Formula; Symmetry; Theory; Result
B18H14Cl4N2O6; P-1; ML-r2SCAN+rVV10; hole effective mass 8.8 m₀
Mg2ZnP2; P3m1; ML-r2SCAN+rVV10; hole effective mass 0.57 m₀
MgY2O4; P-4m2; ML-r2SCAN; hole effective mass 3.01 m₀
BaSm6Cu4S12; P1; ML-r2SCAN; hole effective mass 1.54 m₀
Na2CsAlH6; Fm-3m; ML-r2SCAN; hole effective mass 1.13 m₀
Li5CoO4; C2/m; ML-r2SCAN; hole effective mass 6.3 m₀
W11MoO36; Pmmm; ML-r2SCAN, averaged at 300 K, over all directions; avg. m_h* 2.62 m₀
Sr4GeBr4; R3m; ML-r2SCAN+rVV10; hole effective mass 1.25 m₀